| Compound | Symmetry | Functional | Conduction-band effective mass [m_e] |
|---|---|---|---|
| tetragonal TlYTa$_{2}$O$_{8}$ | I-4 | ML-r²SCAN | 0.86 |